Crystal, Space group, Functional, Remark, Logarithmic derivative of the magnetic moment with respect to volume
Ba2TaVO6, I4/mmm, ML-r2SCAN+U, -, 0.31
Sc3Fe2In4, C2/m, ML-DFT (r2SCAN), -, 0.63
Sr2MoF8, C2/m, ML-r2SCAN+U, -, 0.02
Nd4Co6O19, I23, ML-DFT (r2SCAN), 4f moments left out, 0.62
La3In4Cu3NiSb2Ru2, Imm2, ML-DFT (r2SCAN), -, 3.66
CrNb4C2S4, P2/m, ML-DFT (r2SCAN), -, 0.80
NaVSe2, R-3m, ML-DFT (r2SCAN), -, 0.22
CrV2Se4Te2, P3m1, ML-r2SCAN+rVV10, -, 0.48
LaNiCoGe2, I-4m2, ML-DFT (r2SCAN), -, 0.69
Ni8PdPt7Rh2, I4/mmm, ML-DFT (r2SCAN), -, 0.86
Sc4Co2IrCu, R-3m, ML-DFT (r2SCAN), -, 1.55
Cr3Ga3PtS3, P-3m1, ML-DFT (r2SCAN), -, 0.75
EuBi2O4F, P4/mmm, ML-DFT (r2SCAN), -, 0.04
NiNB, Fdd2, ML-DFT (r2SCAN), -, 2.24
La2Ir5P3, C2/m, ML-DFT (r2SCAN), -, 3.75
GdCuSi, Im-3m, ML-DFT (r2SCAN), -, 0.00
Mg2Mn5Al3In3O18, Cmcm, ML-r2SCAN+U, -, 0.23
ReB3, P-6m2, ML-DFT (r2SCAN), -, 3.72
Ho2Fe2C3, C2/m, ML-DFT (r2SCAN), 4f moments left out, 2.92
Y6AlRu2, P-62m, ML-DFT (r2SCAN), -, 2.44
Hf2Co7, Fmmm, ML-DFT (r2SCAN), -, 1.02
TaVNi6MoPd3, P-3m1, ML-DFT (r2SCAN), -, 5.84
CaCoO3, Pnma, ML-r2SCAN+U, -, 0.79
Ag3Co8Ga5, R-3m, ML-DFT (r2SCAN), -, 1.15
Zr4Mn3WO16, P3m1, ML-r2SCAN+U, -, 0.34
HfNi5TeO8, Cm, ML-r2SCAN+U, -, 0.15
YMo3O6, Ia-3, ML-r2SCAN+U, -, 0.34
BrVTh2O7, C2, ML-r2SCAN+U, -, 0.23
Fe3V(PAu4)6, R3, ML-r2SCAN+U, -, 0.40
Ba6Ir2ON6, R-3, ML-DFT (r2SCAN), -, 0.56
ScNi3B2, P6/mmm, ML-DFT (r2SCAN), -, 3.02